# Properties predicted by machine learning for materials that may not exist (not simulated directly)

1. amorphous Si–P–O (17.7 at.% Si, 13.4 at.% P and 68.9 at.% O): ML-r2SCAN with HSE06's shift (remark: a learned potential made the glass; this method failed a lab check) estimated Tauc gap 7.67 eV
2. Sr$_2$PbAl$_2$O$_3$ [R32]: ML-HSE06 estimated band gap 1.34 eV
3. Y$_{0.7}$La$_{0.3}$O$_{1.5}$/4H-SiC stack: ML-r2SCAN with hybrid band edges (remark: a learned potential made the glass; this method failed a lab check) electron barrier -0.06 eV
4. BP(001) contacted by TiC: ML-r2SCAN with HSE06 band edges (remark: this method failed a lab check) electron barrier 0.80 eV
5. ZnTe/In$_{0.5625}$Al$_{0.4375}$As$_{0.75}$P$_{0.25}$ heterojunction, pseudomorphic on ZnTe(001): ML-HSE06 + SOC (remark: this method failed a lab check) hole barrier from the first layer into the second 0.10 eV
6. Zr$_{10}$OsMg$_5$ (110) [I422]: ML-r2SCAN work function 3.55 eV
7. amorphous Si–Mg–B–O–N (32.9 at.% Si, 4.6 at.% Mg, 1.2 at.% B, 39.9 at.% O and 21.5 at.% N): ML-r2SCAN+rVV10 (remark: a learned potential made the glass) Young's modulus 125 GPa
8. TlB$_{15}$Sb$_2$As$_6$P$_8$ [C2]: ML-r2SCAN mean linear thermal expansion at 300 K 4.7 ppm/K
9. AuRu/Al$_2$O$_3$: ML-r2SCAN (remark: a learned potential made the glass) unrelaxed work of separation 0.52 J/m²
10. Fe3Ta on amorphous HfO2: ML-r2SCAN (remark: a learned potential made the glass; this method failed a lab check) effective work function 3.95 eV
11. Ge/MgS$_{0.9375}$Te$_{0.0625}$ heterojunction, pseudomorphic on InP(001): ML-HSE06 + SOC (remark: this method failed a lab check) electron barrier from the first layer into the second 0.84 eV
12. largely disordered CaOs on amorphous HfO2 with 2 O/nm² between them: ML-r2SCAN (remark: a learned potential made the glass) unrelaxed work of separation 3.64 J/m²
13. P$_{53}$Te (111) [F$\bar{4}$3m]: ML-r2SCAN surface energy 0.40 J/m²
14. NiIr$_{16}$Si$_{15}$ [Cm]: ML-r2SCAN estimated band gap 0.00 eV
15. cubic ZnSe(110) deposited on trigonal Ag$_2$F(10$\bar{1}$0): ML-r2SCAN+rVV10 (remark: this method failed a lab check) work of separation 1.06 J/m²
16. Sb$_4$Fe$_4$ (001) [P2$_1$/c]: ML-r2SCAN+rVV10 surface energy 0.73 J/m²